crystal	symmetry	functional	remark	result
PdGa₅/CdTe(001)	-	ML-r2SCAN with HSE06 band edges	this method failed a lab check	electron barrier 0.3 eV
Ca2NiRhO6	C2/m	ML-r2SCAN+U	-	formation energy -1.9 eV per atom